ML estimates for possibly hypothetical materials (not calculations).

Pt(111)/NdN(100) stack
functional: ML-r²SCAN+rVV10 with HSE06 band edges
remark: this method failed a lab check; 4f levels left out
Schottky barrier Φn: -0.1 eV

NiMnSb(100)/FeS2(100) stack
functional: ML-r²SCAN+rVV10 with HSE06 band edges
remark: this method failed a lab check
Schottky barrier Φn: 0.5 eV

P42/mnm MoO2(100) on Ia-3 In2O3(100), fit 2
functional: ML-r²SCAN+rVV10 with HSE06 band edges
remark: this method failed a lab check
Schottky barrier Φn: 0.0 eV

R-3m Ti8C5(0001) on P212121 BaSiO3(001)
functional: ML-r²SCAN+rVV10 with HSE06 band edges
remark: this method failed a lab check
Schottky barrier Φn: 0.8 eV